Machine-learned estimates follow: all values approximate what the named method would give, and none is a calculation or measurement. Some random noise has been added.

What does ML-HSE06 give for the defect binding energy (pair and separate parts all uncharged, positive means bound) of one Ta atom adsorbed on the sheet adjacent to Cl at a site normally held by Se in monolayer MoSe2? about 2.5 eV.
For the pair binding strength (energy by which the neutral pair lies below its separate neutral constituents) of H at a site normally held by O paired with the Sn-on-Si substitution at nearest-neighbour distance in zircon, ZrSiO4, ML-HSE06 yields 1.25 eV.
ML-r2SCAN puts the segregation energy (dopant energy at the best interface site minus that inside the semiconductor) for W at an interstitial site at the buried interface of Rh-covered Si(001) (remark: an idealized interface) at -2.7 eV.
System: the Mo(110)/Sr-ended SrZrO3(101) (orthorhombic perovskite structure) interface after the addition of Al at 6.0 atoms per nm² (remark: not checked against measurements); functional: ML-r2SCAN; interfacial work of separation: 1.7 J/m2.
For As occupying one Si site placed at the Sn-on-Si(111) interface (remark: an idealized interface), the best-site segregation energy at the ML-r2SCAN level of theory is about -0.6 eV.
Modelling V3Si on SiGe(001) with an interstitial Hf atom at the interface (remark: an idealized interface) with ML-r2SCAN, one finds that the minimum segregation energy (interface minus semiconductor interior, at the most favourable site) is -2.7 eV.
The entry for a pair of adjacent defects in β-Ga2O3 comprising N at a site normally held by O and B occupying one Ga site records the ML-HSE06 binding energy (energy released when two neutral defects form a neutral pair) as about 0.28 eV.
The ML-r2SCAN data give the relaxed film-substrate work of separation for an overlayer of In(101) on FeB-type TiSi(210) with 7.6 atoms of S per square nanometre at the buried interface (remark: not checked against measurements) as about 0.3 J/m².
The predicted binding energy (cost of moving the two defects far apart, all species neutral) for a substitutional Ag atom paired with Y on a host lattice site at nearest-neighbour distance in silicon, using ML-HSE06, is 2.0 eV.
Based on ML-HSE06, the pairing energy (isolated neutral defects minus neutral pair, positive if bound) for the first-neighbour pair formed by the Ru_Si substitutional defect and the Ru-on-Ge substitution in SiGe, ordered as zinc blende (the real alloy is random) is estimated at 0.4 eV.
For a system consisting of the Be5Au/Si(110) interface with the Te_Si substitutional defect (remark: an idealized interface), the ML-r2SCAN energy of segregation (dopant at the optimal interface site minus dopant in the semiconductor) is -1.8 eV.
The ML-HSE06 prediction for the complex binding energy (sum of the two neutral formation energies minus that of the neutral pair) of Mo at an interstitial site next to a single C atom replacing Zn in ZnTe (F-43m) is 3.86 eV.
ML-r2SCAN puts the relaxed work of separation for the In(101)/N-ended TaN(0001) (tungsten carbide structure) junction incorporating 6.0 atoms of S per square nanometre (remark: not checked against measurements) at 0.73 J/m2.
In ML-r2SCAN, the segregation energy per atom (most stable interface position minus a position inside the semiconductor) associated with C on a host lattice site at an interface site in the Ni5Ga3 (relaxed from COD 1523251)/Si(001) stack (remark: an idealized interface) is 0.1 eV.
The table lists the ML-HSE06 binding energy for a defect pair in monolayer MoS2 with a single Ru adatom next to the C-on-S substitution (remark: all defects neutral) as 2.8 eV.
Entry for B occupying one Si site at an interface site in the Cu (fcc)/Si(110) stack (remark: an idealized interface): ML-r2SCAN dopant segregation energy = about -0.91 eV.
